Estimates for ideal, clean interfaces

| compound | functional | remark | result |
|---|---|---|---|
| Nb5Se4 (110) [I4/m]/Nb3B4 (001) [Immm] stack | estimated r²SCAN+rVV10 | - | ideal work of separation (W_sep) 2.7 J/m^2 |
| Ti5Se4 (100) [I4/m]/CdBr2 (0001) [P6_3mc] [4H polytype] stack | estimated r²SCAN+rVV10 | this method failed a lab check: work of separation | ideal work of separation (W_sep) 0.3 J/m^2 |
| CuTe (001) [Pmmn]/Pd4S (001) [P-42_1c] stack | estimated r²SCAN+rVV10 | - | ideal work of separation (W_sep) 1.6 J/m^2 |
| Im-3m W(110) on Pnnm FeP2(101) | estimated r²SCAN+rVV10 | this method failed a lab check: work of separation | ideal work of separation (W_sep) 4.4 J/m^2 |
| LuNbO4 (110) [C2/c]/AgCd2GaS4 (100) [Pmn2_1] stack | estimated r²SCAN+rVV10 | - | ideal work of separation (W_sep) 0.9 J/m^2 |
| Pd2B (101) [Pnnm]/ZrW2 (100) [Fd-3m] stack | estimated r²SCAN+rVV10 | - | ideal work of separation (W_sep) 4.6 J/m^2 |
| YB12 (110) [Fm-3m]/NaNO3 (10-11) [R-3c] stack | estimated r²SCAN+rVV10 | this method failed a lab check: work of separation | ideal work of separation (W_sep) 1 J/m^2 |
| RuAl (110) [Pm-3m]/MoSi2 (001) [I4/mmm] stack | estimated r²SCAN+rVV10 | - | ideal work of separation (W_sep) 4.1 J/m^2 |
| InTe (110) [Fm-3m]/ThGe (100) [Fm-3m] stack | estimated r²SCAN+rVV10 | - | ideal work of separation (W_sep) 1.1 J/m^2 |
| YbIn (110) [Pm-3m]/Mo2B (001) [I4/mcm] stack | estimated r²SCAN+rVV10 | - | ideal work of separation (W_sep) 3.1 J/m^2 |
| Pd2B (110) [Pnnm]/BaS3 (100) [P-42_1m] stack | estimated r²SCAN+rVV10 | this method failed a lab check: work of separation | ideal work of separation (W_sep) 1.6 J/m^2 |
| film of Cd (0001) on Na2O (111) | estimated r²SCAN+rVV10 | this method failed a lab check: a work of adhesion's change between two substrates | separation work 0.5 J/m^2 |
| P-4m2 InGaSb2(100) [zincblende (110)] on P63/mmc LiO(11-20) | estimated r²SCAN+rVV10 | - | ideal work of separation (W_sep) 0.7 J/m^2 |
| Ta (111) [Im-3m]/Mg3Sb2 (10-11) [P-3m1] stack | estimated r²SCAN+rVV10 | this method failed a lab check: work of separation | ideal work of separation (W_sep) 2.2 J/m^2 |
| TiAl3 (101) [I4/mmm]/Ta (110) [Im-3m] stack | estimated r²SCAN+rVV10 | - | ideal work of separation (W_sep) 3.8 J/m^2 |
| P-31m CaSb2O6(10-11) on F-43m TiCoSb(110) | estimated r²SCAN+rVV10 | - | ideal work of separation (W_sep) 2.1 J/m^2 |
| R-3m PdCoO2(01-15) on P4/mmm FeNi(101) | estimated r²SCAN+rVV10 | - | ideal work of separation (W_sep) 3 J/m^2 |
| P-3m1 Ti2O(01-11) on Fm-3m Al(111) | estimated r²SCAN+rVV10 | - | ideal work of separation (W_sep) 2.5 J/m^2 |
| V3B4 (001) [Immm]/TiO (20-1) [C2/m] stack | estimated r²SCAN+rVV10 | - | ideal work of separation (W_sep) 5.6 J/m^2 |
| Fd-3m Ge(100) on Pm-3m KZnF3(100) | estimated r²SCAN+rVV10 | - | ideal work of separation (W_sep) 0.9 J/m^2 |
| RuAl (100) [Pm-3m]/MgTe2O5 (010) [Pbcn] stack | estimated r²SCAN+rVV10 | this method failed a lab check: work of separation | ideal work of separation (W_sep) 1.7 J/m^2 |
| ZrB2 (0001) [P6/mmm]/Al (100) [Fm-3m] stack | estimated r²SCAN+rVV10 | - | ideal work of separation (W_sep) 3.9 J/m^2 |
| TmIn3 (110) [Pm-3m]/Co (0001) [P6_3/mmc] stack | estimated r²SCAN+rVV10 | - | ideal work of separation (W_sep) 2.6 J/m^2 |
| TiN (100) [Fm-3m]/Hf2S (10-10) [P6_3/mmc] stack | estimated r²SCAN+rVV10 | - | ideal work of separation (W_sep) 1 J/m^2 |